Predictions of a model fitted to DFT for materials that may not exist.

Crystal  Theory  Remark  Electron barrier [eV]
ML HfSe2 in contact with Hf(10-10)  ML-r²SCAN+rVV10 with HSE06 band edges  this method failed a lab check  0.26